Estimates, from a fitted model

Columns: ML-estimated band gap [eV]; ML-estimated mean atomic volume [Å³]
V2Pb3.54Sn0.46Se6O21 is 3.2 14.69
Y1.8Fe0.2O3 is 3.6 14.10
Sb0.25Dy0.75I3 is 2.3 42.3
Ru0.43Ti0.57S2 (Pa-3, no. 205) is 0.65 17.26
Al3Ge7Rb3Se20 is 2.4 27.9
AlAs0.8Sb0.2 is 1.8 23.9
Br2Cl4HfK2 is 4.3 29.7
Ga2O7PtSm2 is 2.8 12.30
Mn2Sn0.85Si0.15S4 (Cmmm) is 1.9 20.3
In2Li2Mg2Na2S7 is 3.4 22.1
AgAl3As2S2 is 2.2 21.6
Al2As4SnZn (I-42m, no. 121) is 1.6 23.7
Rb2Sn0.8Pb0.2Zr2Se6 is 1.2 30.0
RuSe1.9 (Pa-3, no. 205) is 0.9 17.33
Cd3Cs2Se4 is 2.7 31.8
GaHoO3 is 5.1 11.61
Si0.068Ge0.916Pb0.0128As0.0032 is 0.62 22.7
GaCuSe1.87S0.13 is 1.7 21.6
Cu1.67HgGa1.33Se4 is 0.9 22.9
Bi0.64Sb1.36Se2.73S0.27 is 1.0 27.0
Ce2GeN2S2 is 2.1 19.34
V0.7P0.3Zn2BiO6 is 2.6 12.93
S4Tl2Zn3 is 2.5 22.5
InNaS6Si2 is 2.9 22.4